Task: estimate the ML-r2SCAN+rVV10 result for a film of AgInO2(01-12) [R-3m] on W(110) [Im-3m] (remark: this method failed a lab check).
Answer: work of separation 3.0 J/m²